Estimates for ideal, clean interfaces

Ag3Sn (001)/TiS2 (0001) by ML-r²SCAN+rVV10 (remark: this method failed a lab check: work of separation) => work of separation 0.8 J/m²
ferroelectric orthorhombic HfO2 (100)/PbF2 (111) by ML-r²SCAN+rVV10 => work of separation 1.18 J/m²
MoSi2 (001)/CdO (100) by ML-r²SCAN+rVV10 (remark: this method failed a lab check: work of separation) => work of separation 3.09 J/m²
Cu (110)/Pd7Se4 (110) by ML-r²SCAN+rVV10 => work of separation 2.65 J/m²
Ru (0001)/NdTe (100) by ML-r²SCAN+rVV10 => work of separation 2.38 J/m²
Hf3Ge2 (100)/MgTe2 (100) by ML-r²SCAN+rVV10 (remark: this method failed a lab check: work of separation) => work of separation 2.03 J/m²
P-3m1 PdTe2(0001) on I222 Ag2BaSnS4(100) by ML-r²SCAN+rVV10 (remark: this method failed a lab check: work of separation) => work of separation 0.39 J/m²
ZrTe (10-10)/Y4C5 (110) by ML-r²SCAN+rVV10 => work of separation 1.01 J/m²